| formula | symmetry | theory | result |
|---|---|---|---|
| Na15Mg6Al2FeF36 | P2_1/c, No. 14 | ML-r2SCAN+U, with HSE06's ε∞ | static dielectric constant κ 7.1 |
| Ba/AlAs(110) | - | ML-DFT (r2SCAN) | interface energy -1.52 J/m^2 |